# Neural-network predictions for possibly hypothetical materials (not simulated directly)

With ML-OFR2, we obtain for Al$_6$Cu$_3$SiW [Pmn2$_1$] an unsigned degree of spin polarisation at E$_F$ of 1.9 %.

Calculations on SnZr$_2$V$_7$Te$_{18}$ [P$\bar{3}$m1] with ML-r²SCAN yield an unsigned degree of spin polarisation at E$_F$ of 43.7 %.

Calculations on Ru$_7$Nb$_3$O$_{20}$ [Cmmm] with ML-r²SCAN yield an unsigned degree of spin polarisation at E$_F$ of 2.0 %.